Surrogate-model predictions

At the estimated HSE06 level, a complex of Se on the Ge site and O in an interstitial position in zinc-blende Si<sub>0.5</sub>Ge<sub>0.5</sub> (space group F-43m, #216) (an ordered alloy) shows a pairing energy (> 0 is attractive) for Se<sub>Ge</sub> (q = +2) + O<sub>i</sub> (q = 0) → (Se<sub>Ge</sub>-O<sub>i</sub>) (q = +2) of 0.25 eV.
According to ML-predicted HSE06, a complex of P on the Al site and an Al vacancy defect in wurtzite aluminium nitride (space group P6<sub>3</sub>mc, #186) has a pairing energy (> 0 is attractive) for E<sub>F</sub> at midgap of 3.42 eV.